Estimates for ideal, clean interfaces

- Ibam SiS2(010) on Pca21 Bi2MoO6(110): ML-predicted r²SCAN+rVV10 work of interfacial separation 0.24 J m-2